All values below are estimates from a machine-learned model of what the named method would give, not calculations or measurements. Some random noise has been added.

Estimated complex binding energy (sum of the two neutral formation energies minus that of the neutral pair) for the 1NN complex of a single As atom replacing Ge with the Cd-on-Ge substitution in SiGe, ordered as zinc blende (the real alloy is random) (surrogate HSE06): about 1.4 eV.
The surrogate HSE06 prediction for the total binding energy (energy released on assembling the neutral cluster from isolated neutral defects) of the dopant-decorated vacancy CBV in Si is about 1.3 eV.
[surrogate HSE06] The trapping energy (energy released when the neutral cluster binds one more neutral interstitial) for the Zr interstitial attached to a vacancy whose nearest neighbours include one Bi in germanium is about 2.87 eV.
The surrogate HSE06 prediction for the pair binding energy (energy of the isolated neutral defects minus that of the neutral pair) of germanium containing an interstitial Ti atom and Hf substituting for Ge as nearest neighbours is about 1.3 eV.
Based on surrogate HSE06, the trapping energy (energy released when the neutral cluster binds one more neutral interstitial) for a single H interstitial trapped by a cluster of two N substituted next to a vacancy in Ge is estimated at about 2.1 eV.
